These calculated values have been blurred a little, so none is exact

1. magnesium oxide, vacancy–vacancy defect pair (VMg–VMg): approximate DFT-HSE06 (remark: v_Mg–v_Mg(-4) may not be converged) charge-state transition level (3−/4−) referenced to the VBM 2.57 eV